Machine-learned estimates follow: all values approximate what the named method would give, and none is a calculation or measurement. Some random noise has been added.

For an interstitial Cu atom at an interface site in the YZn/Si(110) stack (remark: an idealized interface), we find the estimated r2SCAN segregation energy (energy change on moving the dopant from inside the semiconductor to its most stable interface site) to be -1.58 eV.
In estimated r2SCAN, the dopant segregation energy associated with Cu at an interstitial site in the interfacial region of Na (bcc)/SiGe(001) (remark: an idealized interface) is -1.3 eV.
The estimated r2SCAN functional places the solute segregation energy (energy with the dopant at its preferred interface site less that with it in the semiconductor) for an interstitial Cl atom at the Si(111) face beneath a layer of Sc2Pt (remark: an idealized interface) at about -4.1 eV.
For the solute segregation energy (energy with the dopant at its preferred interface site less that with it in the semiconductor) of Nb at an interstitial site in the interfacial region of ScGe/SiGe(110) (remark: an idealized interface), estimated r2SCAN yields -1.0 eV.
